Surrogate-model predictions for possibly hypothetical materials (not calculations)

ordered MgTe₀.₅S₀.₅ (I-42d) was studied in ML-HSE06+D3, where its predicted band gap E_g equals 3.41 eV.
Within ML-DD-RSH-CAM with spin-orbit coupling, MoAs₂O₇ (P2₁/c) is found to have a predicted band gap E_g of 5.77 eV.
Within ML-GW (G0W0@r2SCAN), CaGa2Se4 (P63cm) is found to have a predicted band gap E_g of 2.45 eV.
Na₃ScO₃ (P2₁/c) was studied in ML-HSE06, where its predicted band gap E_g equals 4.32 eV.
NaBi₃O₄At₂ (Amm2) was studied in ML-HSE06, where its predicted band gap E_g equals 1.85 eV.
Within ML-HSE06+D3, La32Te7Se (Aem2) is found to have a predicted band gap E_g of 0.00 eV.
Within ML-HSE06+D3, AgMg₂InSe₄ (Pmn2₁) is found to have a predicted band gap E_g of 2.32 eV.
CsHg(NO3)Br2 (P63/mmc) was studied in ML-HSE06, where its predicted band gap E_g equals 4.45 eV.
Pd₃RhTe₈ (R-3m) was studied in ML-HSE06, where its predicted band gap E_g equals 0.00 eV.
Within ML-HSE06, Y₇Nd₂₄MoO₄₈ (R-3) (remark: 4f levels left out) is found to have a predicted band gap E_g of 2.91 eV.
TlPSe₃S (C2) was studied in ML-HSE06, where its predicted band gap E_g equals 1.84 eV.
ordered Na₀.₅Li₀.₅Ca₂AsO (P4/mmm) was studied in ML-G0W0 with spin-orbit coupling, where its predicted band gap E_g equals 2.17 eV.
plutonyl sulfate (R-3m) was studied in ML-HSE06, where its predicted band gap E_g equals 2.98 eV.
ordered Sr₂Al₀.₈₇₅Ga₀.₁₂₅WO₆ (P-1) was studied in ML-HSE06, where its predicted band gap E_g equals 1.03 eV.
Within ML-HSE06, Sb₃Te₂S (P-3m1) is found to have a predicted band gap E_g of 0.00 eV.
Rb₃Tb₂NbTe₈Pb (R-3c) was studied in ML-HSE06 (remark: 4f levels left out), where its predicted band gap E_g equals 0.58 eV.